Machine-learning estimates, not calculations

Task: estimate the ML-predicted hybrid DFT (HSE06) result for the complex formed by a Bi dopant on a C site and a Si-on-C antisite in 4H-silicon carbide.
Answer: binding energy of the complex (positive means attraction) for $\mathrm{Bi_{C}}^{+}$ + $\mathrm{Si_{C}}^{+}$ ⇌ ($\mathrm{Bi_{C}}$-$\mathrm{Si_{C}}$)$^{2+}$ 0.16 eV